Machine-learning estimates, not calculations

ML-estimated r²SCAN+rVV10 predicts that Cs2TeCl6(100) [Fm-3m] on Lu2Ti2O7(100) [Fd-3m] has a work of separation of 0.7 J/m².

ML-estimated r²SCAN+rVV10 predicts that Ir(100) [Fm-3m] on Al(110) [Fm-3m] has a work of separation of 6.2 J/m².

ML-estimated r²SCAN+rVV10 predicts that Au(100) [Fm-3m] on Co2MnGe(100) [Fm-3m] has a work of separation of 3.7 J/m².

ML-estimated r²SCAN+rVV10 predicts that TaTe2(20-1) [C2/m] on Ta5B6(010) [Cmmm] has a work of separation of 1.1 J/m².

ML-estimated r²SCAN+rVV10 gives Sc(0001)/W2B(101) (CuAl2 structure) (remark: this method has passed no lab check, and failed one on pairs that react) a work of separation of 4.5 J/m².

ML-estimated r²SCAN+rVV10 predicts that HfTe5(010) [Cmcm] on FePt(101) [P4/mmm] has a work of separation of 1 J/m².

ML-estimated r²SCAN+rVV10 gives Cmcm HfSi2(010) on F-43m InP(100) (remark: this method failed a lab check: work of separation) a work of separation of 2.4 J/m².

ML-estimated r²SCAN+rVV10 gives P4/mbm V3B2(100) on F-43m LiZnP(110) (remark: this method failed a lab check: work of separation) a work of separation of 2.7 J/m².